{"formula": "BeSnO3", "sg": "R-3", "case": "(0001) facet", "xc": "ML-r2SCAN", "ionization energy [eV]": 7.18}
{"formula": "Li2MnVS6", "sg": "Pc", "case": "(010) facet", "xc": "ML-r2SCAN", "ionization energy [eV]": 5.77}
{"formula": "NaY2MgCoH12", "sg": "R3m", "case": "(11-20) facet", "xc": "ML-r2SCAN", "ionization energy [eV]": 5.04}
{"formula": "Ag3Mg2RuO6", "sg": "C2/m", "case": "(001) facet", "xc": "ML-r2SCAN", "ionization energy [eV]": 4.31}
{"formula": "Sr2ZrO4", "sg": "I4/mmm", "case": "(332) surface", "xc": "ML-r2SCAN", "ionization energy [eV]": 4.68}
{"formula": "K2ZnSiTe4", "sg": "I-42m", "case": "(101) facet", "xc": "ML-r2SCAN", "ionization energy [eV]": 4.46}
{"formula": "RbScO(CO3)", "sg": "P-62m", "case": "(10-10) surface", "xc": "ML-r2SCAN+rVV10", "ionization energy [eV]": 5.38}
{"formula": "Fe2Ti2O7", "sg": "Cmc2_1", "case": "(010) facet", "xc": "ML-r2SCAN+rVV10", "ionization energy [eV]": 7.13}
{"formula": "PbLa3S6", "sg": "R-3", "case": "(10-14) facet", "xc": "ML-r2SCAN", "ionization energy [eV]": 5.17}
{"formula": "FeVO4", "sg": "C2/m", "case": "(110) facet", "xc": "ML-r2SCAN+U", "ionization energy [eV]": 6.97}
{"formula": "Rb2AgAs", "sg": "Cmcm", "case": "(100) facet", "xc": "ML-r2SCAN", "ionization energy [eV]": 1.69}
{"formula": "Mg4SnAs2Se3", "sg": "I-4m2", "case": "(100) facet", "xc": "ML-r2SCAN+rVV10", "ionization energy [eV]": 5.38}